Neural-network predictions for known or invented materials (not calculations):

ML-r²SCAN+rVV10 run on amorphous In63Hf22Nb15 oxide (remark: a learned potential made the glass) finished: formation energy = -2.46 eV per atom
ML-r²SCAN+rVV10 run on amorphous Al0.53Ti0.36Ca0.11O1.1N0.35 (remark: a learned potential made the glass) finished: formation energy = -2.81 eV per atom
ML-r²SCAN+rVV10 run on CeTl in P63/mmc, (0001) surface plane finished: work function = 3.00 eV
ML-HSE06 run on Ca2Mg4NiS7 in R-3m, Mn_Ni (remark: further charges may be stable) finished: (0/1−) level relative to the valence band maximum = 2.80 eV
ML-r²SCAN+rVV10 run on Ti3P in P42/n, (101) surface finished: surface formation energy = 2.40 J/m2
ML-r²SCAN with HSE06 band edges run on HgCdO2 in R-3m, Co_O (remark: further charges may be stable) finished: (0/1−) level relative to the valence band maximum = 1.99 eV
ML-r²SCAN run on ScZrMnCu3 in R3m finished: formation energy from the elements = -0.16 eV per atom
ML-r²SCAN+rVV10 run on amorphous Si66C34 (2.174 g/cm3) (remark: a learned potential made the glass) finished: E = 122 GPa
ML-r²SCAN run on NiPt3Ge2 in Ibam finished: bulk modulus B0 = 185 GPa
ML-HSE06+SOC run on interface of Mg0.875Hg0.125Se with In0.5625Ga0.4375As0.375Sb0.625 on a (001) GaSb substrate (remark: this method failed a lab check) finished: valence band offset ΔEv (positive if lower in the second layer) = -1.81 eV
ML-r²SCAN+rVV10 with HSE06 band edges run on interface between Ni (111) and CaMoO4 (001) finished: electron barrier height = 0.72 eV
ML-r²SCAN+rVV10 run on Pb15NiS48 in P1 finished: G = 9.3 GPa
ML-r²SCAN+rVV10 with HSE06 band edges run on CuAl2 (101) (I4/mcm)/ThO2 (111) (Fm-3m) stack, fit 2 (remark: this method failed a lab check) finished: electron barrier height = 1.77 eV
ML-r²SCAN with HSE06 band edges run on GaSb (001) covered by LaZn (remark: this method failed a lab check) finished: electron barrier height = 0.04 eV
ML-r²SCAN+rVV10 run on amorphous (HfO2)0.384(SiO2)0.349(Al2O3)0.163(MgO)0.105 (remark: a learned potential made the glass) finished: formation energy = -3.29 eV per atom
ML-r²SCAN run on amorphous Ge25Sb27Se5S43 (at.%) (remark: a learned potential made the glass) finished: total dielectric constant (electronic + ionic) = 18.3